Machine-learning estimates for known or invented materials (not simulated directly)

We ran ML-r2SCAN meta-GGA on LaPd2ZnGa [I-4m2] and found that its daylight through a 10 nm film is 39.4 %.

When Li2WO4 [P2/c] is calculated with ML-r2SCAN meta-GGA, the vibrational free energy (50 K) is 72.9 meV/atom.

We ran ML-r2SCAN meta-GGA on HfMo2Ir3Rh4Au [P-6m2] and found that its width of hyperbolic range is 0.000 eV.

We ran ML-r2SCAN+U on AgAuV2O6 [C2/c] and found that its largest atomic moment is 0.65 μB.

When CuMgSi2 [P21/m] is calculated with ML-r2SCAN meta-GGA, the Debye temperature is 462 K.

When Bi2CaS6Zr [C2/m] is calculated with ML-r2SCAN+rVV10, the vibrational free energy (50 K) is 32.1 meV/atom.

When BiCuS2 [Pnma] is calculated with ML-r2SCAN+rVV10 and r2SCAN, the total infrared intensity is 1385 km/mol.

We ran ML-r2SCAN meta-GGA on Ge3NPt5 [Cmcm] and found that its interband ε2 (0.75 eV) is 36.9.

We ran ML-r2SCAN+rVV10 on Bi(0001) bonded to polar orthorhombic hafnia-structured ZrO2(110) (remark: this method failed a lab check) and found that its contact angle is 46 degrees.

When Ge3PdSc2 [Cm] is calculated with ML-r2SCAN meta-GGA, the Young's modulus is 80 GPa.

We ran ML-r2SCAN meta-GGA on Al2Ba3Si4 [C2/m] and found that its bulk over shear modulus is 1.34.

We ran ML-r2SCAN meta-GGA on SrLa2F8 [Cm] and found that its hydrostatic bulk modulus is 79 GPa.